Surrogate-model predictions

## zinc-blende SiGe in F-43m, single P atom replacing Ge adjacent to Bi occupying one Ge site, an ordered alloy
ML-estimated HSE06 results
defect-pair binding energy for Bi_Ge(+1) + P_Ge(+1) + e⁻ → Bi_Ge–P_Ge(+1): -0.01 eV

## β-Si3N4, vacancy of N next to interstitial O
surrogate HSE06 results
remark: shallow levels aren't counted
transition level above valence band (-1/-3): 4.81 eV